Machine-learning estimates, not calculations

* aluminum nitride (AlN), Mo_Al-W_Al complex: estimated HSE (remark: shallow levels aren't counted) transition level above valence band (+5/+4) 0.65 eV
* ferroelectric orthorhombic HfO2, W_Hf-O_i complex: ML-estimated HSE binding energy (positive if they attract) (between neutral defects) 2.86 eV
* SiC (P63mc), diffusion of C-site As via C vacancies, 4H, 1- charge state: ML-predicted r²SCAN migration barrier 3.99 eV
* magnesium oxide (MgO), Ti_Mg-Zn_Mg complex: ML-predicted HSE (remark: shallow levels aren't counted) transition level above valence band (0/-1) 6.24 eV
* zinc oxide (ZnO), diffusion of O-site C via O vacancies, 2- charge state: estimated HSE migration barrier 2.83 eV
* HfZrO4 (Pc), Al migration by the interstitial mechanism, ordered ferroelectric, charge +1: ML-predicted r²SCAN migration barrier 1.98 eV
* monoclinic Ga2O3, Sn_Ga-Cl_i complex: ML-predicted HSE binding energy (positive if they attract) (Fermi level at mid-gap) -0.5 eV
* alpha-Al2O3, Se_O-Va_O complex: ML-estimated HSE (remark: shallow levels aren't counted) transition level above valence band (+3/+2) 0.98 eV
* CuAu-I ordered InGaAs2 (P-4m2), C on In's site next to La on In's site, an ordered alloy: ML-predicted HSE binding energy (positive if they attract) (Fermi level at mid-gap) 0.39 eV
* cubic Y2O3, Hf_Y-Zn_Y complex: surrogate HSE (remark: shallow levels aren't counted) transition level above valence band (0/-2) 5.17 eV
* A-type La2O3, Cl_i-H_i complex: ML-HSE binding energy (positive if they attract) (Cl_i(-1) + H_i(+1) → Cl_i–H_i(0)) 0.7 eV
* gallium nitride (GaN), La_Ga-Ta_Ga complex: surrogate HSE (remark: shallow levels aren't counted) transition level above valence band (+2/+1) 2.53 eV
* indium gallium zinc oxide (InGaZnO4) (P2/m), Al_Zn-Ca_Zn complex, chemically ordered alloy: ML-HSE binding energy (positive if they attract) (between neutral defects) 0.07 eV
* cubic diamond (C), Ni_C-Na_i complex: estimated HSE (remark: shallow levels aren't counted) transition level above valence band (+1/0) 1.5 eV
* ceria (CeO2) (Fm-3m), Li on Ce's site next to interstitial C: ML-estimated HSE (remark: shallow levels aren't counted) transition level above valence band (+1/-1) 2.86 eV
* Ge, Se_Ge-Sr_Ge complex: ML-predicted HSE binding energy (positive if they attract) (Se_Ge(+2) + Sr_Ge(-1) → Se_Ge–Sr_Ge(+1)) 1.67 eV
* cubic BAs (F-43m), Be on B's site next to F on As's site: surrogate HSE (remark: shallow levels aren't counted) transition level above valence band (+1/0) 0.83 eV
* zirconium oxide (ZrO2) (P21/c), interstitial vanadium diffusion, monoclinic, neutral charge state: estimated HSE migration barrier 2.53 eV
* rutile GeO2 (P42/mnm), Br_O-La_Ge complex: estimated HSE binding energy (positive if they attract) (Br_O(+1) + La_Ge(0) → Br_O–La_Ge(+1)) 0.75 eV
* alpha-quartz SiO2 (P3221), interstitial Be next to interstitial O: ML-estimated HSE binding energy (positive if they attract) (between neutral defects) 5.71 eV
* cubic Sc2O3 (Ia-3), Zn on Sc's site next to a vacancy of O: ML-HSE (remark: shallow levels aren't counted) transition level above valence band (+2/+1) 0.6 eV
* zinc selenide (ZnSe), Va_Zn-C_i complex: ML-estimated HSE binding energy (positive if they attract) (v_Zn(0) + C_i(+2) → v_Zn–C_i(+2)) 2.27 eV
* rhombohedral perovskite LaAlO3, K_La-Co_i complex: estimated HSE (remark: shallow levels aren't counted) transition level above valence band (+2/+1) 0.09 eV
* cuprite Cu2O, Nb_Cu-Sn_Cu complex: ML-estimated HSE (remark: shallow levels aren't counted) transition level above valence band (+1/0) 1.68 eV